Machine-learning estimates, not calculations

{"compound": "monoclinic ZrO2", "system": "P_O substitutional defect next to the H interstitial", "method": "ML-estimated HSE06", "Fermi-level-dependent binding energy at the conduction band's bottom [eV]": 0.09}
{"compound": "monoclinic HfO2", "space_group": "P21/c", "system": "complex of the La_Hf substitutional defect and As on the Hf sublattice at nearest-neighbour separation", "method": "estimated HSE06", "binding energy with pair and constituents neutral [eV]": 3.53}